Machine-learning estimates, not calculations

{"formula": "Rh(001) on YTaO4(010) (M′-fergusonite structure)", "xc": "ML-predicted r²SCAN+rVV10", "remark": "this method failed a lab check: a work of adhesion's change between two substrates", "ideal work of separation (W_sep) [J m-2]": 1.15}
{"formula": "Cd(0001) on Zr-ended SrZrO3(010) (orthorhombic perovskite structure)", "xc": "ML-predicted r²SCAN+rVV10", "remark": "this method failed a lab check: a work of adhesion's change between two substrates", "ideal work of separation (W_sep) [J m-2]": 0.7}